Machine-learned estimates follow: all values approximate what the named method would give, and none is a calculation or measurement. Some random noise has been added.

In the case of the Zn_Si–Ag_i center in zinc-blende Si0.5Ge0.5 (modeled as an ordered alloy), the binding energy E_b (neutral defects, positive means attraction) from ML-HSE06 is about 1.44 eV.
Using ML-HSE06, we find that the pairing energy (> 0 is attractive) for neutral pair from neutral constituents for Sc on Sn's site next to interstitial Ta in rutile SnO2 (P42/mnm) is about 3.2 eV.
For a Re–B defect pair (Re(Si)–B(i)) in diamond cubic Si (Fd-3m), ML-HSE06 gives the pairing energy for neutral defects (positive if bound) as 2.6 eV.
System: Si on O's site next to interstitial Cr in alpha-SnO (P4/nmm); functional: ML-HSE06; binding energy (positive if they attract) (between neutral defects): 1.1 eV.
For the Ta(110)/Ta2O5(100) junction incorporating 7.5 atoms of C per square nanometre (remark: not checked against measurements), the work of separation after relaxation at the ML-r2SCAN level of theory is about 1.0 J m⁻².
The ML-r2SCAN functional places the relaxed interfacial work of separation for RuAl(110) in contact with TiC(001) across an interface containing 12.1 atoms/nm² of S (remark: not checked against measurements) at 1.3 J m⁻².
For the Sc interstitial adjacent to the H interstitial in zinc-blende SiGe (ordered arrangement of the alloy atoms), the ML-HSE06 binding energy (positive if they attract) (between neutral defects) is 1.72 eV.
What does ML-HSE06 give for the binding energy (positive if they attract) (between neutral defects) of the Cl–Li complex (Cl_i–Li_i) in Ge? about 0.4 eV.
Within ML-HSE06, the binding energy (positive if they attract) (between neutral defects) for a pair made of sodium in an interstitial position and nitrogen substituting for oxygen in corundum (aluminium oxide) comes to 5.15 eV.
Method: ML-r2SCAN; property: interfacial segregation energy (energy at the preferred interface site, taking the semiconductor interior as zero); structure: a-TiO2 on Ge(001) with an extra Fe atom between lattice sites at the interface (remark: an idealized interface; a learned potential made the glass); value: -0.7 eV.
Turning to an interstitial zinc atom next to an arsenic atom occupying a germanium lattice site in zinc-blende SiGe (ordered arrangement of the alloy atoms), the ML-HSE06 complex binding energy (> 0 is attractive) for neutral pair from neutral constituents amounts to 0.50 eV.
The E_bind (positive if bound) for neutral pair from neutral constituents that ML-HSE06 assigns to a boron–hafnium defect pair (B_Ge–Hf_Si) in zinc-blende SiGe (ordered alloy phase) is about 0.8 eV.
Evaluating the total binding energy (fully separated minus clustered, neutral charge states throughout) for a vacancy decorated with three S and one Mg on adjacent substitutional sites in Ge with ML-HSE06 gives 7.89 eV.
Within ML-r2SCAN, the segregation energy for TaSi2 on Ge(110) with substitutional Mg at the interface (remark: an idealized interface) comes to -1.5 eV.
Q: What is the ML-HSE06 binding energy (neutral pair relative to its separate neutral parts, positive if bound) for a single Co adatom adjacent to P occupying one Mo site in 1L MoSe2? A: 4.3 eV.
In this work, the binding energy (positive if they attract) (between neutral defects) for Si on As's site next to interstitial Co in zinc-blende AlAs (F-43m) at the ML-HSE06 level is 2.6 eV.
Next is a single Na interstitial placed at the HfOs-on-Si(110) interface (remark: an idealized interface), where ML-r2SCAN puts the segregation energy per dopant atom at -1.0 eV.
This section concerns the Re(0001)/AlN(11-20) interface after the addition of Ti impurities at 7.5e14 cm⁻² (remark: this method failed its lab check), whose relaxed work of adhesion in ML-r²SCAN+rVV10 is about 3.2 J m⁻².
